Calculated results with some random noise added

We ran approximate HSE06 on interstitial Pd atoms [0] in GeO2 (rutile) and found that its activation energy for migration (along [0 0 1]) is 0.21 eV.
When interstitial tin diffusion in BN in P63/mmc (hexagonal, charge 0, unpaired electrons: 2) is calculated with approximate r2SCAN, the rate-limiting migration barrier (within the (0 0 1) plane) is 0.08 eV.
When interstitial Al [+3] in zinc-blende ZnSe is calculated with approximate HSE06 (remark: In r2SCAN a form with the displaced host atom further from the guest, or the host further rearranged, lies up to 0.2 eV below the lowest compact form), the migration enthalpy (in all three dimensions) is 1.67 eV.
When N_C–V_C pair [+2] in SiC in F-43m (3C, unpaired electrons: 1) is calculated with approximate r2SCAN, the kinetic barrier to long-range diffusion (in all three dimensions) is 4.2 eV.